ML-r2SCAN+rVV10 gives CsLiCl2 (space group C2/c) (at 300 K) a κL (isotopically pure) of 0.65 W/m·K. ML-r2SCAN predicts that Sr2YAlS5 (space group Cmc21) has an estimated Eg of 2.58 eV. ML-r2SCAN+U gives Y2GaCrO6 (space group P21/c) a hole mass of 4.1 m_e. ML-r2SCAN predicts that KTa7V2C9 (space group P4/mmm) has a B0 of 171 GPa.